Note: every value here is a machine-learned estimate of the named method's result; none was calculated or measured. Some random noise has been added.

The surrogate r2SCAN data give the interface segregation energy for the Be-on-Si substitution in the interfacial region of amorphous Si0.9Ge0.1O2/Si(001) (remark: an idealized interface; a learned potential made the glass) as -1.0 eV.
Note on an interface holding 11.2 atoms/nm² of O between Fe(110) and rock salt-type TiN(001) (remark: not checked against measurements): relaxed separation energy per unit area with surrogate r2SCAN is 1.80 J/m².
The solute segregation energy (energy with the dopant at its preferred interface site less that with it in the semiconductor) that surrogate r2SCAN assigns to an interstitial vanadium atom where YSi meets Ge(001) (remark: an idealized interface) is -2.37 eV.
Within the surrogate HSE06 approximation, the neutral complex binding energy for the Cl_i defect directly beside an extra N atom between lattice sites in AlAs takes the value 1.12 eV.
For a system consisting of the F_i defect at the La/Si(111) interface (remark: an idealized interface), the surrogate r2SCAN segregation energy (best interface site versus semiconductor bulk, negative values favour pile-up) is -3.8 eV.
For reference, the surrogate HSE06 neutral-state binding energy for Sr on the Si sublattice and Zn on the Si sublattice in adjacent positions in the Si (Fd-3m) lattice is 1.8 eV.
Result for a complex of an extra vanadium atom between lattice sites and one B atom in an interstitial position at nearest-neighbour separation in β-Ga2O3, surrogate HSE06 level, neutral-pair binding energy (positive when the pair is more stable than its separate neutral parts): about -0.5 eV.
Checked the surrogate HSE06 pair stabilization energy (energy saved by combining two neutral defects into a neutral complex) for the first-neighbour pair formed by an interstitial N atom and a substitutional Se atom in germanium and got 1.9 eV.
According to surrogate r2SCAN, the impurity-modified work of separation for the interface between Ta(110) and rock salt-type MgO(001) containing 0.67 ML of S (remark: not checked against measurements) equals 0.4 J/m².
The predicted binding energy (energy released when two neutral defects form a neutral pair) for the nearest-neighbour pair of H substituting for Si and the Hf_i defect in silicon, using surrogate HSE06, is about 3.0 eV.
If you need the dopant segregation energy for the Sn_Si substitutional defect placed at the Pd3B-on-Si(001) interface (remark: an idealized interface), surrogate r2SCAN gives about -0.3 eV.
The segregation energy (final minus initial energy as the dopant leaves the semiconductor interior for the best interface site) obtained with surrogate r2SCAN for the Ta interstitial at the interface that SiGe(001) forms with amorphous Ti0.6Zn0.4O1.6 (remark: an idealized interface; a learned potential made the glass) is -2.1 eV.
With exchange and correlation described by surrogate r2SCAN+rVV10, the relaxed work of adhesion for Al(001)/TiSi2(111) (C54 structure) with 9.6 atoms/nm² of C between film and substrate (remark: this method has passed no lab check, and failed one on pairs that react) is 1.6 J/m².
